## NaGa(SeO3)2 (Pnma, no. 62)
ML-r2SCAN meta-GGA results
r2SCAN electronic dielectric constant: 3.32

## RbHSi2O5 (Pnma, no. 62)
ML-HSE06 hybrid DFT results
high-frequency dielectric constant: 2.26

## BaSr3Ca2Ga3Ag (F-43m, no. 216)
ML-r2SCAN meta-GGA results
shear modulus of elasticity: 14.1 GPa

## Li2Ta16CuS35 (Fd-3m)
ML-r2SCAN meta-GGA results
bare plasma frequency ωpl: 1.48 eV

## a-(MgO)0.71(Al2O3)0.213(Ta2O5)0.077
ML-r2SCAN meta-GGA results
remark: a learned potential made the glass
E_form: -2.96 eV/atom

## amorphous Mg43Si41Sc16 oxide
an ML model of a learned potential results
mass density (ρ): 2.85 g/cm^3

## CaMoF6 (C2/m, no. 12)
ML-r2SCAN+U results
electron effective mass: 12.5 m₀

## Pd2Sb3Se (P-3m1)
ML-r2SCAN meta-GGA results
intrinsic resistivity at 300 K: 33.2 uOhm cm

## magnesium diboride (10-10) on lithium fluoride (100)
ML-r2SCAN+rVV10 with HSE06 band edges results
remark: this method failed a lab check
Ec − EF at the interface: 5.12 eV

## BaAgScTe3 (Cmcm, no. 63), (1 0 0) slab
ML-r2SCAN meta-GGA results
E_vac − E_VBM: 4.52 eV

## Ac2MgTiS6 (P21/c, no. 14)
ML-r2SCAN+rVV10 results
K0: 78 GPa

## monolayer ZrNCl on PdBi2
ML-r2SCAN+rVV10 with HSE06 band edges results
remark: this method failed a lab check
Ec − EF at the interface: 0.14 eV

## a-(SiO2)0.591(TiO2)0.249(BaO)0.124(Bi2O3)0.036
ML-r2SCAN+rVV10 results
remark: a learned potential made the glass
E_form: -3.03 eV/atom

## K2Sn2O3 (I213, no. 199), (1 0 0) slab, from the bulk band edges
ML-HSE06 hybrid DFT results
E_vac − E_VBM: 3.08 eV

## silicon diselenide (110)/copper vanadium selenide (100) heterointerface
ML-r2SCAN+rVV10 with HSE06 band edges results
ΔEv (film relative to the substrate): -1.51 eV

## a-(In2O3)0.65(P2O5)0.27(Ga2O3)0.08
ML-r2SCAN+rVV10 results
remark: a learned potential made the glass
mass density (ρ): 5.54 g/cm^3